# Output of a DFT surrogate for materials that may not exist (not simulated directly)

When the Ag (111)/Ti-terminated CaTiO$_{3}$ (010) (orthorhombic perovskite type) interface is calculated with ML-r²SCAN+rVV10 (remark: this method failed a lab check), the work of separation is 0.83 J/m². We ran ML-r²SCAN+rVV10 on the Sr (111)/VN (001) (rock salt type) interface (remark: this method failed a lab check) and found that its work of separation is 1.33 J/m². We ran ML-r²SCAN+rVV10 on the Re (0001)/B$_{2}$O$_{3}$ (01−11) (trigonal boria type) interface (remark: this method failed a lab check) and found that its work of separation is 0.62 J/m². We ran ML-r²SCAN+rVV10 on the Fe (110)/C (0001) (graphite structure) interface (remark: this method failed a lab check) and found that its work of separation is 0.72 J/m². We ran ML-r²SCAN+rVV10 on the Li (110)/BaWO$_{4}$ (101) (scheelite type) interface (remark: this method failed a lab check) and found that its work of separation is 0.66 J/m². When the Ta (110)/B-terminated ReB$_{2}$ (0001) (rhenium diboride type) interface is calculated with ML-r²SCAN+rVV10 (remark: this method failed a lab check), the work of separation is 5.27 J/m². When the Cd (0001)/Mo$_{2}$C (110) (ζ-Fe2N type) interface is calculated with ML-r²SCAN+rVV10 (remark: this method failed a lab check), the work of separation is 2.43 J/m². We ran ML-r²SCAN+rVV10 on the Rh (001)/Pt$_{2}$Si (112) (ThH2 type) interface (remark: this method failed a lab check) and found that its work of separation is 4.08 J/m². We ran ML-r²SCAN+rVV10 on the Re (0001)/BaO (001) (rock salt type) interface (remark: this method failed a lab check) and found that its work of separation is 1.03 J/m². When the Os (0001)/CaCO$_{3}$ (10−14) (calcite type) interface is calculated with ML-r²SCAN+rVV10 (remark: this method failed a lab check), the work of separation is 0.81 J/m². When the Pt$_{3}$Sn (111)/WB (112) (α-MoB type) interface is calculated with ML-r²SCAN+rVV10 (remark: this method failed a lab check), the work of separation is 3.41 J/m². We ran ML-r²SCAN+rVV10 on the Ni (001)/B-terminated W$_{2}$B (001) (CuAl2 type) interface (remark: this method failed a lab check) and found that its work of separation is 4.94 J/m². When Sb(0001) on BaF2(111) (fluorite structure) is calculated with ML-r²SCAN+rVV10 (remark: this method failed a lab check), the work of separation is 0.21 J/m². We ran ML-r²SCAN+rVV10 on the Nb (110)/PbF$_{2}$ (110) (fluorite type) interface (remark: this method failed a lab check) and found that its work of separation is 1.54 J/m². When the Ir (111)/BaO-terminated BaSnO$_{3}$ (001) (cubic perovskite type) interface is calculated with ML-r²SCAN+rVV10 (remark: this method failed a lab check), the work of separation is 0.77 J/m². We ran ML-r²SCAN+rVV10 on Zn(0001) on Zr-ended SrZrO3(101) (orthorhombic perovskite structure) (remark: this method failed a lab check) and found that its work of separation is 0.82 J/m². We ran ML-r²SCAN+rVV10 on the Pb (111)/BP (110) (zinc blende type) interface (remark: this method failed a lab check) and found that its work of separation is 0.97 J/m². When the Al (001)/YAlO$_{3}$ (001) (orthorhombic perovskite type) interface is calculated with ML-r²SCAN+rVV10 (remark: this method failed a lab check), the work of separation is 1.37 J/m². When the Ir (001)/TeO$_{2}$ (101) (paratellurite type) interface is calculated with ML-r²SCAN+rVV10 (remark: this method failed a lab check), the work of separation is 1.44 J/m². When the RuAl (110)/SrO (110) (rock salt type) interface is calculated with ML-r²SCAN+rVV10 (remark: this method failed a lab check), the work of separation is 1.54 J/m². When CuPd(110) on LaOCl(001) (matlockite structure) is calculated with ML-r²SCAN+rVV10 (remark: this method failed a lab check), the work of separation is 0.64 J/m². When the Zn (0001)/NiGe (011) (MnP type) interface is calculated with ML-r²SCAN+rVV10 (remark: this method failed a lab check), the work of separation is 1.55 J/m². We ran ML-r²SCAN+rVV10 on the Ga (010)/Ta-terminated Ta$_{2}$B (001) (CuAl2 type) interface (remark: this method failed a lab check) and found that its work of separation is 3.56 J/m². We ran ML-r²SCAN+rVV10 on the Co (0001)/BeAl$_{2}$O$_{4}$ (101) (olivine type) interface (remark: this method failed a lab check) and found that its work of separation is 1.42 J/m². We ran ML-r²SCAN+rVV10 on the Ru (0001)/YAlO$_{3}$ (001) (orthorhombic perovskite type) interface (remark: this method failed a lab check) and found that its work of separation is 1.72 J/m². We ran ML-r²SCAN+rVV10 on the CuPd (110)/YPO$_{4}$ (100) (zircon type) interface (remark: this method failed a lab check) and found that its work of separation is 0.85 J/m². When the Ga (010)/Ca-terminated CaSnO$_{3}$ (010) (orthorhombic perovskite type) interface is calculated with ML-r²SCAN+rVV10 (remark: this method failed a lab check), the work of separation is 0.93 J/m². We ran ML-r²SCAN+rVV10 on the Pb (111)/PbO (001) (litharge type) interface (remark: this method failed a lab check) and found that its work of separation is 0.33 J/m². When the Ba (110)/IrO$_{2}$ (110) (rutile type) interface is calculated with ML-r²SCAN+rVV10 (remark: this method failed a lab check), the work of separation is 3.54 J/m². When the Na (110)/TaC (001) (rock salt type) interface is calculated with ML-r²SCAN+rVV10 (remark: this method failed a lab check), the work of separation is 0.92 J/m². When the Co (0001)/TaB (111) (CrB type) interface is calculated with ML-r²SCAN+rVV10 (remark: this method failed a lab check), the work of separation is 4.67 J/m². When the V (110)/VN (001) (rock salt type) interface is calculated with ML-r²SCAN+rVV10 (remark: this method failed a lab check), the work of separation is 3.66 J/m².